Surrogate-model predictions for possibly hypothetical materials (not calculations):

| crystal | symmetry | theory | remark | result |
|---|---|---|---|---|
| platinum gallium silicide (Pt3Ga2Si4) | Imm2 | ML-DFT-r2SCAN | - | formation energy -0.52 eV per atom |
| ZnTe–MgS heterointerface (substrate: Si0.25Ge0.75(001)) | - | ML-HSE06+SOC | this method failed a lab check | hole barrier from the first layer into the second 2.54 eV |
| amorphous Mo80Ge20 oxide | - | ML-r2SCAN+rVV10 | a learned potential made the glass | formation energy -2.16 eV/atom |
| C3H3CsN2O3S | P21/c | ML-r2SCAN+rVV10 | - | hole mass 16.3 m_e |